Estimates for ideal, clean interfaces

PaIr3(111) grown on Ta3AlC2(0001) / surrogate r²SCAN+rVV10 / W_sep: 5.09 J m-2
Fe3C(010) grown on hexagonal MoTe2(0001) / surrogate r²SCAN+rVV10 (remark: this method failed a lab check: work of separation) / W_sep: 1.21 J m-2